Learned estimates of DFT results for possibly hypothetical materials:

Calculations on palladium silicide (I4/mmm) with ML-DFT (r2SCAN) yield an interband contribution to ε2 at 0.5 eV of 15. With ML-DFT (r2SCAN), we obtain for ZnPdNi₃ (I4mm) an interband contribution to ε2 at 0.5 eV of 86. With ML-DFT (r2SCAN), we obtain for Ce₃Ru₃Ga (Cmcm) an interband contribution to ε2 at 0.5 eV of 79. With ML-DFT (r2SCAN), we obtain for SPd₃Cu₂ (C2/m) an interband contribution to ε2 at 0.5 eV of 69. With ML-DFT (r2SCAN), we obtain for HfMo4Ir (F-43m) an interband contribution to ε2 at 0.5 eV of 94. With ML-DFT (r2SCAN), we obtain for Rh₆Au₂Zn₆Te (P-4m2) an interband contribution to ε2 at 0.5 eV of 53. Calculations on ZrIrCr (Imma) with ML-DFT (r2SCAN) yield an interband contribution to ε2 at 0.5 eV of 69. With ML-DFT (r2SCAN), we obtain for La₂Pd₃Al₄Sn (P-4m2) an interband contribution to ε2 at 0.5 eV of 74. With ML-DFT (r2SCAN), we obtain for LaGa₁₀Al₂ (Fmmm) an interband contribution to ε2 at 0.5 eV of 197. Calculations on HfSc₂NiRu₂Al₃ (I4/mmm) with ML-DFT (r2SCAN) yield an interband contribution to ε2 at 0.5 eV of 52. Calculations on SrCo₄Sb₂ (R-3m) with ML-DFT (r2SCAN) yield an interband contribution to ε2 at 0.5 eV of 31. With ML-DFT (r2SCAN), we obtain for Sr₂Pd₅Ge₃ (Ibam) an interband contribution to ε2 at 0.5 eV of 88. With ML-DFT (r2SCAN), we obtain for Gd₂Co₃Cu₂Ge₅Ru₂ (Fm-3) an interband contribution to ε2 at 0.5 eV of 52. Calculations on Zr₂Al₃Ni₆Sb₃Au₄ (Cm) with ML-DFT (r2SCAN) yield an interband contribution to ε2 at 0.5 eV of 47. With ML-DFT (r2SCAN), we obtain for La2Au7Al3 (P2/m) an interband contribution to ε2 at 0.5 eV of 93. Calculations on Sc₅Ge₃C (P6₃/mcm) with ML-DFT (r2SCAN) yield an interband contribution to ε2 at 0.5 eV of 38. With ML-DFT (r2SCAN), we obtain for CaPd2Fe (Pmmn) an interband contribution to ε2 at 0.5 eV of 47. Calculations on KY₂CuAu₂In₃ (Amm2) with ML-DFT (r2SCAN) yield an interband contribution to ε2 at 0.5 eV of 42. Calculations on NdNi2Bi2 (P4/nmm) with ML-DFT (r2SCAN) yield an interband contribution to ε2 at 0.5 eV of 60. With ML-DFT (r2SCAN), we obtain for Ca₂Pd₃AuSi₄ (P-4m2) an interband contribution to ε2 at 0.5 eV of 68. Calculations on SrZn₂Ge₂ (C2/m) with ML-DFT (r2SCAN) yield an interband contribution to ε2 at 0.5 eV of 19. Calculations on ZnSc₆S₈ (Fm-3m) with ML-DFT (r2SCAN) yield an interband contribution to ε2 at 0.5 eV of 8. With ML-DFT (r2SCAN), we obtain for MgV₂Pt (F-43m) an interband contribution to ε2 at 0.5 eV of 30. With ML-DFT (r2SCAN), we obtain for La₃Ni₃In (C2) an interband contribution to ε2 at 0.5 eV of 79. With ML-DFT (r2SCAN), we obtain for Ir₂TiGe (P3m1) an interband contribution to ε2 at 0.5 eV of 27. Calculations on Y2Mg6Ge3 (P-62m) with ML-DFT (r2SCAN) yield an interband contribution to ε2 at 0.5 eV of 18. With ML-DFT (r2SCAN), we obtain for Ba₂Mn₂GaSn₃Au₄ (P-3m1) an interband contribution to ε2 at 0.5 eV of 43. With ML-DFT (r2SCAN), we obtain for La₂Pd₂Rh (Cmmm) an interband contribution to ε2 at 0.5 eV of 32. With ML-DFT (r2SCAN), we obtain for RhPdAl₄ (C2/m) an interband contribution to ε2 at 0.5 eV of 15. With ML-DFT (r2SCAN), we obtain for Ir₅ZnSc₄ (P4/mmm) an interband contribution to ε2 at 0.5 eV of 52. Calculations on ZrRh5Zn2 (I4/mmm) with ML-DFT (r2SCAN) yield an interband contribution to ε2 at 0.5 eV of 68. Calculations on PdAg4 (C2/m) with ML-DFT (r2SCAN) yield an interband contribution to ε2 at 0.5 eV of 28.